Estimated by a model fitted to DFT

We ran ML-predicted HSE06 on one Pd atom in place of a host Si atom and the Te-on-Si substitution on neighbouring sites in diamond cubic Si in Fd-3m and found that its binding energy (positive if they attract) (Pd_Si(-1) + Te_Si(+1) → Pd_Si–Te_Si(0)) is 1.5 eV.
When the 1NN complex of one Cl atom in an interstitial position with the Be_Si substitutional defect in orthorhombic Si2N2O is calculated with ML-predicted HSE06 (remark: shallow levels aren't counted), the -1/-3 ionization level above the VBM is 4.42 eV.
We ran estimated HSE06 on tin replacing a copper atom paired with titanium on the copper site in cuprite (Cu2O) and found that its binding energy for E_F pinned at mid-gap is -0.36 eV.
When Ca occupying one C site next to an interstitial N atom in 4H-SiC in P63mc is calculated with ML-estimated HSE06, the reaction energy gain for Ca_C(+1) + N_i(+1) → Ca_C–N_i(+2) is 1.82 eV.
We ran estimated HSE06 on N on O's site next to Sn on Hf's site in monoclinic HfO2 in P21/c and found that its binding energy of the +2 complex is 0.39 eV.
When Mg on B's site next to Si on As's site in cubic BAs is calculated with estimated HSE06 (remark: shallow levels aren't counted), the charge transition level (0/-1) below the conduction band minimum is 1.62 eV.
When a C_Se substitution next to a Hf_Zn substitution in zinc-blende ZnSe is calculated with surrogate HSE06 (remark: shallow levels aren't counted), the ε(+1/0) − E_V is 0.29 eV.
We ran surrogate HSE06 on substitutional Cu on the Ga site in the first coordination shell of one In atom in place of a host Ga atom in β-Ga2O3 (remark: shallow levels aren't counted) and found that its +1/0 level, VBM-referenced is 0.57 eV.
When a Mg_Si substitution beside a Ba_Si substitution in β-Si3N4 in P63/m is calculated with estimated HSE06, the binding energy (positive if they attract) (Ba_Si(+2) + Mg_Si(0) → Ba_Si–Mg_Si(+2)) is 2.21 eV.
We ran ML-estimated HSE06 on Sn substituting for Ce next to the Be_Ce substitutional defect in ceria (CeO2) in Fm-3m and found that its stabilization energy of the pair in Be_Ce(-2) + Sn_Ce(-1) → Be_Ce–Sn_Ce(-3) is 0.21 eV.
When substitutional Cl on the O site paired with the Ba-on-Ge substitution at nearest-neighbour distance in quartz-type GeO2 is calculated with ML-HSE06 (remark: shallow levels aren't counted), the CBM-referenced depth of ε(0/-1) is 3.16 eV.
When the nearest-neighbour configuration of Sr occupying one Si site and one C atom in place of a host Si atom in alpha-quartz SiO2 is calculated with ML-predicted HSE06 (remark: shallow levels aren't counted), the 0/-1 ionization level above the VBM is 2.54 eV.
When a vacancy left by a missing Si atom in the first coordination shell of Mn at an interstitial site in zircon, ZrSiO4 is calculated with estimated HSE06, the binding energy (positive if they attract) (v_Si(-3) + Mn_i(+2) → v_Si–Mn_i(-1)) is 5.97 eV.
We ran estimated HSE06 on substitutional Nb on the Ca site next to one K atom in an interstitial position in fluorite CaF2 and found that its fixed-charge binding energy (q = +2) is -0.13 eV.
When the Cl_i defect adjacent to N at a site normally held by O in bixbyite In2O3 is calculated with estimated HSE06, the binding energy associated with N_O(+4) + Cl_i(+1) → N_O–Cl_i(+5) is -1.24 eV.
When As on N's site next to Y on Ga's site in wurtzite GaN in P63mc is calculated with surrogate HSE06 (remark: shallow levels aren't counted), the location of ε(+2/+1) above the valence band edge is 0.12 eV.
We ran surrogate HSE06 on Li substituting for Be paired with a vacant Be site in bromellite (BeO) (remark: shallow levels aren't counted) and found that its 0/-1 level, VBM-referenced is 1.71 eV.
We ran surrogate HSE06 on one Mg atom in place of a host Si atom directly beside substitutional Y on the Si site in HfSiO4 in I41/amd (remark: shallow levels aren't counted) and found that its E(+2/+1) − E_VBM is 0.46 eV.
We ran surrogate HSE06 on the nearest-neighbour pair of W substituting for Al and a single Zn atom replacing Al in α-Al2O3 in R-3c (remark: shallow levels aren't counted) and found that its (-2/-3) level measured from the valence band maximum is 7.71 eV.
We ran ML-predicted HSE06 on an empty O lattice site immediately neighbouring the W_Hf substitutional defect in HfZrO4 in Pc (an ordered alloy) and found that its binding energy (positive if they attract) (Fermi level at mid-gap) is -0.09 eV.
We ran ML-estimated HSE06 on a vacancy of Ge next to interstitial N in diamond-cubic Ge in Fd-3m and found that its binding energy for E_F pinned at the conduction band's bottom is 1.57 eV.
When a complex of the Na-on-Mg substitution and interstitial Cl at nearest-neighbour separation in MgO in Fm-3m is calculated with ML-HSE06, the neutral binding energy is 3.7 eV.
We ran surrogate r2SCAN on the interstitial P atom in the +3 charge state in AlN (wurtzite) and found that its migration enthalpy is 1.48 eV.
We ran estimated HSE06 on Zn at a site normally held by Ga next to Ta on the Ga sublattice in zinc-blende GaAs in F-43m and found that its binding energy (positive if they attract) (between neutral defects) is 1.29 eV.
We ran estimated HSE06 on a nearest-neighbor pair of a Si_Y substitution and substitutional indium on the yttrium sublattice in cubic Y2O3 in Ia-3 and found that its neutral-state association energy is 0.38 eV.
When Ag atom at an interstitial site in the 0 charge state in ZrO2 in P21/c (monoclinic) is calculated with estimated r2SCAN, the energy barrier for diffusion (excluding formation) is 1.97 eV.
We ran ML-HSE06 on a nearest-neighbor pair of C at a Cd site and an As atom occupying a Te site in zinc-blende CdTe in F-43m and found that its stabilization energy of the pair in As_Te(-1) + C_Cd(+2) → As_Te–C_Cd(+1) is 1.01 eV.
When a complex of a C_N substitution and a zinc atom occupying a boron site in bulk hexagonal BN is calculated with ML-HSE06, the binding energy (positive if they attract) (C_N(-1) + Zn_B(-1) → C_N–Zn_B(-2)) is -1.42 eV.
When the Sn_W substitutional defect immediately neighbouring the Cu interstitial in bulk 2H-WS2 is calculated with ML-HSE06 (remark: shallow levels aren't counted), the transition level above valence band (0/-1) is 0.05 eV.
When a complex of a Si atom occupying a W site and interstitial K in bulk 2H-WSe2 is calculated with ML-estimated HSE06 (remark: shallow levels aren't counted), the 0/-1 ionization level above the VBM is 0.31 eV.
When mobile interstitial La [+3] in garnet Y3Al5O12 is calculated with estimated r2SCAN, the migration barrier is 1.54 eV.
We ran surrogate HSE06 on interstitial Cl next to interstitial Co in C in Fd-3m and found that its complex binding energy with E_F at mid-gap is 1 eV.